Machine-learning estimates (not calculations)

[ML-DFT (r2SCAN)] La2MnIrN4 (lanthanum manganese iridium nitride) in Cmmm: volume-normalised absorption cross-section of a small spherical particle in water over 400–700 nm = 13.0 μm²/μm³
[ML-r2SCAN+rVV10] CuPd(110) on Na2O(110) (antifluorite structure) (remark: this method failed a lab check): work of adhesion (lesser of the work of separation and twice the metal surface energy) = 1.25 J/m^2
[ML-DFT (r2SCAN)] CdAlAsS in R3m: energy-harvesting figure of merit FOM_max = 0.18 GPa
[ML-DFT (r2SCAN)] Ac2BaO13P3Ru in C2/m: Ranganathan–Ostoja-Starzewski anisotropy index = 0.85
[ML-DFT (r2SCAN)] intermetallic BaAg4Zn in P-6m2: Ranganathan–Ostoja-Starzewski anisotropy index = 0.146
[ML-DFT (r2SCAN)] intermetallic ScRuPdSn in F-43m: density of electronic states at εF = 0.549 per eV per atom
[ML-DFT (r2SCAN)] intermetallic TaIr5Tm4 in P4/mmm: ε″ (interband, 0.5 eV) = 88
[ML-DFT (r2SCAN)] LiMnSn4S8 (lithium manganese tin sulfide) in Cm, neutral sulfur vacancy, in the sulfur-rich limit: unrelaxed defect formation energy = 1.95 eV